Neural-network predictions for known or invented materials (not calculations):

| Compound | Space group | Method | Elastic shear modulus [GPa] |
|---|---|---|---|
| monoclinic In₅HfC₄ | C2/m | ML-r2SCAN | 43.0 |